ML estimates for materials that may not exist (not first-principles results)

Within ML-r²SCAN, Bi2TiMoO8 (bismuth titanium molybdenum oxide) (space group #82) is found to have a hole mass (along c) of 3.4 m_e.

FrLiPbSe2 (francium lithium lead selenide) (space group #119) was studied in ML-r²SCAN+rVV10 shifted to the HSE06 gap, where its birefringence at 589 nm equals 0.232.

intermetallic CrPd2Cu2 (space group #65) was studied in ML-r²SCAN, where its reflectance (550 nm) equals 60.6 %.

Within ML-r²SCAN+SOC, IrBr2Se (space group #12) is found to have a conduction spin splitting of 0.0 meV.